# ML estimates

X1-Y₂SiO₅ / ML-r2SCAN+rVV10 / cohesive energy: 7.11 eV/atom
GaRuIrCo₂ in P3₂21 / ML-r2SCAN / cohesive energy with spin-orbit coupling: 4.94 eV/atom
SrCaAgSn in F-43m / ML-r2SCAN / mean sound speed: 2.18 km/s
HgGe(BO3)2 in R-3 / ML-r2SCAN / vibrational free energy (298 K): 78 meV/atom